README: all listed values are machine-learned estimates of what the stated method would give and should not be cited as calculations or measurements. Some random noise has been added.

For the work of separation after relaxation for Al (111) in contact with Hf-terminated HfB₂ (0001) across an interface containing 6.7 B atoms per square nanometre (remark: this method has passed no lab check, and failed one on pairs that react), the ML-predicted r2SCAN+rVV10 value is 3.4 J m-2.
In the case of the Pd₃Pb/SiGe (001) interface with an interstitial Co atom (remark: an idealized interface), the energy of segregation (dopant at the optimal interface site minus dopant in the semiconductor) from ML-predicted r2SCAN meta-GGA is about -1.9 eV.
The ML-predicted r2SCAN meta-GGA functional places the solute segregation energy (energy with the dopant at its preferred interface site less that with it in the semiconductor) for the Gd/Si (001) interface with the Sc interstitial (remark: an idealized interface) at -1.1 eV.
Here the bulk-to-interface segregation energy for an interstitial Mn atom at the interface of Cr₃Si on Si (110) (remark: an idealized interface) is given by ML-predicted r2SCAN meta-GGA as -2.8 eV.
Here the separation energy per unit area (after relaxation, impurity kept on the side that minimizes the energy) for the In (101)/RuO₂ (110) stack with 4.1 atoms/nm² of N between the layers (remark: this method has passed no lab check, and failed one on pairs that react) is given by ML-predicted r2SCAN+rVV10 as about 2.0 J m-2.
ML-predicted HSE06 hybrid DFT puts the complex binding energy for neutral pair from neutral constituents (positive means attraction) for substitutional Be on the Ti site adjacent to Cl in an interstitial position in anatase (titanium(IV) oxide) at 2.42 eV.
Here the binding energy (positive if they attract) (between neutral defects) for the (Br_O–Cr_i) defect complex in rutile germanium(IV) oxide (P4_2/mnm) is given by ML-predicted HSE06 hybrid DFT as -0.90 eV.
In ML-predicted HSE06 hybrid DFT, the binding energy (positive if they attract) (between neutral defects) associated with Bi on N's site next to interstitial Ag in beta-Si3N4 (P63/m) is -0.5 eV.
Result for the In_Si substitutional defect at the interface between NbRh₃ and SiGe (001) (remark: an idealized interface), ML-predicted r2SCAN meta-GGA level, dopant segregation energy (positive if the dopant prefers the semiconductor interior to every interface site): -0.7 eV.
Note that the ML-predicted HSE06 hybrid DFT neutral-interstitial binding energy for an extra Hf atom between lattice sites added to a monovacancy with four N substituted in its first shell in diamond-cubic Ge is about 3.86 eV.
The value we adopt for the ML-predicted HSE06 hybrid DFT complex binding energy (positive if bound) for neutral pair from neutral constituents of a pair made of P substituting for N and interstitial W (P_N–W_i) in wurtzite gallium(III) nitride is 1.4 eV.
The ML-predicted HSE06 hybrid DFT functional places the binding energy (positive if they attract) (between neutral defects) for the O_i-Zr_i complex in elemental silicon at about 0.62 eV.
ML-predicted HSE06 hybrid DFT predicts the pair binding energy (energy released on pairing) for neutral pair from neutral constituents for the V_{C}–Cr_{i} pair in 4H-carborundum (P6_3mc) to be 4.1 eV.
